Surrogate-model predictions

We ran estimated r²SCAN+rVV10 on BaS$_{3}$ (100) [P$\bar{4}$2$_{1}$m]/LaOS (111) [Cmce] and found that its work of separation (WoS) is 0.67 J/m².
We ran estimated r²SCAN+rVV10 on V$_{2}$GaC (0001) [P6$_{3}$/mmc]/Bi (01$\bar{1}$2) [R$\bar{3}$m] and found that its work of separation (WoS) is 2.97 J/m².
When Pm-3m RbCaF3(100) on Fm-3m NaBr(100) is calculated with estimated r²SCAN+rVV10, the work of separation (WoS) is 0.38 J/m².
When CaTi$_{2}$O$_{4}$ (001) [Cmcm]/Mo$_{3}$Ge (100) [Pm$\bar{3}$n] is calculated with estimated r²SCAN+rVV10, the work of separation (WoS) is 2.13 J/m².
When WB (001) [I4$_{1}$/amd]/Mn$_{2}$Au (001) [I4/mmm] is calculated with estimated r²SCAN+rVV10, the work of separation (WoS) is 3.73 J/m².
We ran estimated r²SCAN+rVV10 on InGaSb$_{2}$ (100) [P$\bar{4}$m2] [zincblende (110)]/ScPtSb (110) [F$\bar{4}$3m] and found that its work of separation (WoS) is 1.8 J/m².
When LaRh (111) [Cmcm]/NaH (100) [Fm$\bar{3}$m] is calculated with estimated r²SCAN+rVV10 (remark: this method failed a lab check: work of separation), the work of separation (WoS) is 0.6 J/m².
We ran estimated r²SCAN+rVV10 on WC (10$\bar{1}$1) [P$\bar{6}$m2]/KCuO$_{2}$ (110) [Cmcm] (remark: this method failed a lab check: work of separation) and found that its work of separation (WoS) is 3.19 J/m².